Neither calculated nor measured, every value below is a machine-learned model's estimate of what the named method would find. Some random noise has been added.

The table lists the ML-predicted r2SCAN+rVV10 relaxed separation energy per unit area for the In(101)-on-TaN(110) (rock salt type) interface carrying 1.27 ML of sulfur (remark: this method has passed no lab check, and failed one on pairs that react) as 1.4 J/m².
Note on the NiAl(110)/fluorite-type ThO₂(111) junction incorporating an amount of phosphorus equivalent to 0.56 ML (remark: not checked against measurements): relaxed work of separation (impurity left on the energetically preferred surface) with ML-predicted DFT-r2SCAN is about 0.4 J/m².
Turning to Sn(100) on Co2Si-type Ni₂Si(210) with boron at a dose of 8.9e14 cm^-2 between them (remark: this method has passed no lab check, and failed one on pairs that react), the ML-predicted r2SCAN+rVV10 relaxed film-substrate work of separation amounts to 1.5 J/m².
With the ML-predicted DFT-r2SCAN functional, the work of separation after relaxation for Pt₃Sn(111) on thortveitite-type Y₂Si₂O₇(110) with 0.62 ML of oxygen trapped beneath the film (remark: not checked against measurements) works out to about 1.12 J/m².
According to ML-predicted r2SCAN+rVV10, the work of separation (relaxed separated slabs minus the joined interface, per unit area, with the impurity on its preferred side) for Mo(110)/Pd-ended delafossite-type PdCoO₂(0001) with 5.8 boron atoms per square nanometre between film and substrate (remark: this method has passed no lab check, and failed one on pairs that react) equals 5.36 J/m².
Entry for Pt₃Sn(111) on V-ended aluminium diboride-type VB₂(0001) with aluminum at a dose of 3.0e14 cm^-2 where the two meet (remark: this method has passed no lab check, and failed one on pairs that react): ML-predicted r2SCAN+rVV10 impurity-modified work of separation = about 4.45 J/m².
According to ML-predicted DFT-r2SCAN, the interfacial work of separation for a layer of Cu(111) on a substrate of Ga₂O₃(010) (β-gallia type) with oxygen impurities at 1.1e15 cm⁻² sandwiched between them (remark: not checked against measurements) equals 1.2 J/m².
At the ML-predicted r2SCAN+rVV10 level, the relaxed separation work (lower of the values for leaving the impurity on the film or on the substrate) for In(101) bonded to Al-ended 211 MAX-type Ti₂AlN(0001) with carbon at 1.29 monolayer coverage in between (remark: this method has passed no lab check, and failed one on pairs that react) is 0.9 J/m².
Within ML-predicted DFT-r2SCAN, the separation energy per unit area (after relaxation, impurity kept on the side that minimizes the energy) for Ni(001) on β-YF3-type YF₃(111) with 6.7e14 sulfur atoms per square centimetre trapped beneath the film (remark: not checked against measurements) comes to 0.0 J/m².
What does ML-predicted DFT-r2SCAN give for the work of separation after relaxation of Pt(111) on GeO₂(101) (rutile type) with 4.3e14 atoms/cm² of oxygen where the two meet (remark: not checked against measurements)? 0.4 J/m².
Within ML-predicted r2SCAN+rVV10, the relaxed work of separation (impurity left on the energetically preferred surface) for AgMg(110)/CuAl2-type W₂B(101) with boron at 0.19 monolayer coverage between film and substrate (remark: this method has passed no lab check, and failed one on pairs that react) comes to 2.8 J/m².
In the ML-predicted DFT-r2SCAN description of SiO₂(101) (α-cristobalite type) covered first with 4.1 atoms/nm² of carbon and then with Cr(110) (remark: not checked against measurements), the relaxed separation work is 0.0 J/m².
Evaluating the work of separation (relaxed, with the impurity staying on whichever surface gives the lower energy) for Sn(100) bonded to anti-anatase-type Mo₂N(101) with 7.9 atoms of aluminum per square nanometre in between (remark: not checked against measurements) with ML-predicted DFT-r2SCAN gives 1.0 J/m².
Note that the ML-predicted r2SCAN+rVV10 work of separation for Sn(100) deposited over nitrogen at an areal density of 6.0 nm^-2 on TiSi₂(001) (C54 type) (remark: this method has passed no lab check, and failed one on pairs that react) is 0.8 J/m².
For the work of separation (relaxed, with the impurity staying on whichever surface gives the lower energy) of Ru(0001) bonded to rock salt-type LiF(001) with 0.57 ML of boron in between (remark: not checked against measurements), ML-predicted DFT-r2SCAN yields about 0.4 J/m².
